Within ML-r2SCAN with HSE06's shift, a-Zr₀.₄₁Ta₀.₃₆Si₀.₁₃Y₀.₁O₂.₁₃ (remark: a learned potential made the glass; this method failed a lab check) is found to have a predicted optical gap E_opt from Tauc extrapolation of 4.96 eV.

Within ML-r²SCAN, Y3N on amorphous HfO2 (remark: a learned potential made the glass; this method failed a lab check) is found to have an effective work function of the metal on the dielectric of 3.30 eV.

Within ML-r²SCAN, orthorhombic Sc₉MnV₂Zn₅Fe₂ in Pmm2 is found to have a formation energy from the elements of -0.18 eV/atom.

Au (001) on a TiSi₂ (010) (C54 structure) substrate was studied in ML-r2SCAN+rVV10 (remark: this method failed a lab check), where its reversible work per unit area to separate the interface into two free surfaces equals 2.77 J m⁻².

the junction between In₀.₂₅Al₀.₁₂₅Ga₀.₆₂₅As and SiGe (Ge fraction 0.25) (substrate: GaAs(001)) was studied in ML-HSE06 + SOC (remark: this method failed a lab check), where its barrier height for holes going from In₀.₂₅Al₀.₁₂₅Ga₀.₆₂₅As to Si₀.₇₅Ge₀.₂₅ equals -0.01 eV.

The (Y_S + S_Y) defect complex in triclinic Y₂S₂O₉ in P1̄ (charge: 0) was studied in ML-r²SCAN, where its E_f (close antisite pair) equals 5.74 eV.

the (101) monoclinic SrY₂Al₈C₈ surface in P2/m was studied in ML-r²SCAN, where its IP equals 3.41 eV.

Within ML-r2SCAN+rVV10 with HSE06 band edges, the cubic SiGe (110)/trigonal BaMg₂As₂ (0001) interface is found to have a barrier height for holes going from SiGe to BaMg₂As₂ of 0.72 eV.

Within ML-r²SCAN, orthorhombic Th₂Zr₄Sb₂P in Pmma is found to have a resistivity ρ at 300 K of 62 uOhm cm.

cubic RuSi (100) with a cubic CdS (110) overlayer was studied in ML-r2SCAN+rVV10 (remark: this method failed a lab check), where its work per unit area to separate the interface into two free surfaces equals 1.43 J m⁻².

Within ML-r2SCAN+rVV10, amorphous Si78O8B14 at 2.470 g/cm³ (remark: a learned potential made the glass) is found to have a formation energy per atom of 0.00 eV/atom.

Within ML-r2SCAN+rVV10, orthorhombic Pb₂OClF (010) with a rhombohedral CaPdF₆ (112̄0) overlayer (remark: this method failed a lab check) is found to have a work per unit area to separate the interface into two free surfaces of 0.46 J m⁻².

Antisite indium on the lithium sublattice (InLi) in orthorhombic Li₆Be₅In₆Te₇Se₁₀ in Imm2 was studied in ML-r2SCAN+rVV10 with HSE06 band edges (remark: further charges may be stable), where its (+1/0) CTL above the VBM equals 1.51 eV.

amorphous SiO2/HfO2 with an oxide layer of 75% Tl and 25% Nd was studied in ML-r²SCAN (remark: a learned potential made the glass; this method failed a lab check; the HfO2 is largely crystalline), where its V_t shift equals -1.034 V.

Within ML-r²SCAN, the (011) monoclinic Tl₂YBiS₄ surface in P2/m is found to have an IP of 4.97 eV.

Within ML-r2SCAN with HSE06 band edges, a vacant arsenic site (VAs) in monoclinic NaAsSe₂ in Cc (in the growth that favours it most) (remark: further charges may be stable) is found to have an energy of defect formation with the Fermi level at the gap centre of 0.97 eV.